Estimated by a model fitted to DFT

When a hexagonal BaAgP(10-12)/tetragonal InPS4(100) stack is calculated with surrogate r²SCAN+rVV10, the work of separation is 0.9 J/m².

We ran surrogate r²SCAN+rVV10 on a tetragonal HfH2(101)/tetragonal Ni2B(110) stack and found that its work of separation is 3.46 J/m².

We ran surrogate r²SCAN+rVV10 on CuAu(101) on a C49-type ZrSi2(001) substrate (remark: this method has passed no lab check, and failed one on pairs that react) and found that its work of separation is 2.59 J/m².

When a fcc Cu(100)/orthorhombic Ta5B6(111) stack is calculated with surrogate r²SCAN+rVV10, the work of separation is 3.67 J/m².